Estimates from a network trained on simulations for possibly hypothetical materials (not calculations).

Compound & Theory & Remark & W_sep [J/m2] \\
\hline
2L-Sb2S2O & ML-r2SCAN+rVV10 & this method failed a lab check & 0.352 \\
2L-SiS2 & ML-r2SCAN+rVV10 & this method failed a lab check & 0.232 \\
2L-WCu2Se4 & ML-r2SCAN+rVV10 & this method failed a lab check & 0.311 \\
bilayer PbS2 & ML-r2SCAN+rVV10 & this method failed a lab check & 0.324 \\
bilayer SbCl3 & ML-r2SCAN+rVV10 & this method failed a lab check & 0.200 \\
bilayer BaF2 (group 164) & ML-r2SCAN+rVV10 & this method failed a lab check & 0.338 \\
2L-Sc3Se2 & ML-r2SCAN+rVV10 & this method failed a lab check & 0.392 \\
2L-Pb2Bi2S5 & ML-r2SCAN+rVV10 & this method failed a lab check & 0.286 \\
bilayer TcCl3 & ML-r2SCAN+rVV10 & this method failed a lab check & 0.226 \\
2L-VAgAs2Se6 & ML-r2SCAN+rVV10 & this method failed a lab check & 0.306 \\
2L-Ca(OH)2(H2O) & ML-r2SCAN+rVV10 & this method failed a lab check & 0.580 \\
BL HfNCl (SG #59) & ML-r2SCAN+rVV10 & this method failed a lab check & 0.251 \\
2L-ZrGeTe4 & ML-r2SCAN+rVV10 & this method failed a lab check & 0.347 \\
2L-CrPS3 & ML-r2SCAN+rVV10 & this method failed a lab check & 0.270 \\
bilayer PbS & ML-r2SCAN+rVV10 & this method failed a lab check & 0.388 \\
2L-TaNi2S2 & ML-r2SCAN+rVV10 & this method failed a lab check & 0.379 \\
2L-SbO(OH) & ML-r2SCAN+rVV10 & this method failed a lab check & 0.456 \\
2L-CrPSe3 & ML-r2SCAN+rVV10 & this method failed a lab check & 0.287 \\
2L-PbAsS3 & ML-r2SCAN+rVV10 & this method failed a lab check & 0.307 \\
2L-ReTeS & ML-r2SCAN+rVV10 & this method failed a lab check & 0.334 \\
BL In2Te5 (SG #15) & ML-r2SCAN+rVV10 & this method failed a lab check & 0.283 \\
bilayer GeSb2Te4 & ML-r2SCAN+rVV10 & this method failed a lab check & 0.328 \\
2L-TiTe2I2 & ML-r2SCAN+rVV10 & this method failed a lab check & 0.236 \\
2L-PbBi2Te4 & ML-r2SCAN+rVV10 & this method failed a lab check & 0.307 \\